Estimated by a model fitted to DFT

At the ML-HSE06 level, the first-neighbour pair formed by one Si atom in place of a host O atom and the N interstitial in monoclinic HfO2 (remark: shallow levels aren't counted) shows a transition level above valence band (+1/-1) of 3.5 eV.

According to surrogate HSE06, the Al_Si-Bi_Si complex in 4H-SiC (remark: shallow levels aren't counted) has a transition level above valence band (0/-2) of 2.81 eV.